A fitted model's guesses for materials that may not exist (not first-principles results):

Ba3SrSc2Ta2O12 (#132) by ML-r²SCAN -> mh* 2.32 m₀
CaNbScBr6 (#163) by ML-r²SCAN+rVV10 -> mh* 5.5 m₀
Sr2Mn2Fe4TeO14 (#57) by ML-r²SCAN+U -> mh* 4.3 m₀
BePNO2 (#43) by ML-r²SCAN -> mh* 3.00 m₀
RbNaLaCl5 (C2/c) by ML-r²SCAN+rVV10 -> mh* 9.0 m₀
strontium peroxide (#139) by an ML model of a calculation of effective masses (r²SCAN on HSE06's structure, without spin-orbit coupling) -> average effective mass of holes 2.44 m₀
Nb2AlAg3SnS9 (#144) by ML-r²SCAN -> mh* 2.85 m₀
Ge3Se2Cl2 (#12) by ML-r²SCAN+rVV10 -> mh* 0.41 m₀
Mg2RuO4 (Imma) by ML-r²SCAN -> mh* 2.60 m₀
SrAl2SiO6 (#15) by ML-r²SCAN -> mh* 3.5 m₀
Cu2TiGaS4 (I-4) by ML-r²SCAN -> mh* 4.3 m₀
Ra2La6GeSe3F20 (R-3m) by ML-r²SCAN -> mh* 4.0 m₀
SiTeS (#24) by ML-r²SCAN -> mh* 0.94 m₀
SnGeF6 (#178) by ML-r²SCAN -> mh* 1.94 m₀
Ca4MgCl10 (#166) by ML-r²SCAN+rVV10 -> mh* 2.33 m₀
Sr3TiV2O9 (#4) by ML-r²SCAN -> mh* 4.1 m₀
SrAu2O4 (#92) by ML-r²SCAN -> mh* 5.4 m₀
FrGeH2Br (Cm) by ML-r²SCAN+rVV10 -> mh* 0.65 m₀
Ba2NdSbO6 (#148) by ML-r²SCAN+rVV10 -> mh* 3.05 m₀
AgMgSr2F8 (Amm2) by ML-r²SCAN+U -> mh* 11.7 m₀
Cs4PtAu2 (#122) by ML-r²SCAN -> mh* 2.88 m₀
K2ZrPbSe4 (#1) by ML-r²SCAN+rVV10 -> mh* 0.78 m₀
Cs4LiCd6GaTe10 (#9) by ML-HSE06 with spin-orbit coupling where it matters, averaged at 300 K, over all directions -> avg. mh* at the HSE06 level 1.00 m₀
Rb2Ga2O(OH)6 (#41) by ML-r²SCAN -> mh* 15.7 m₀
Rb5OIBr2 (#71) by ML-r²SCAN+rVV10 -> mh* 1.57 m₀
C22H30CuN4O12 (C2/c) by ML-r²SCAN+rVV10 -> mh* 22.5 m₀
TlAgZn2O4 (#166) by ML-r²SCAN -> mh* 1.63 m₀
InFeBi2I6Cl6 (P2/c) by ML-r²SCAN+U+rVV10 -> mh* 2.21 m₀
K4Hf3S14 (#15) by ML-r²SCAN -> mh* 2.23 m₀
Ba2MgAsP (#36) by ML-r²SCAN+rVV10 -> mh* 0.69 m₀
VCr4Cu7GeO22 (#163) by ML-r²SCAN+U -> mh* 5.3 m₀
Li2BeSiS4 (#36) by ML-r²SCAN -> mh* 1.13 m₀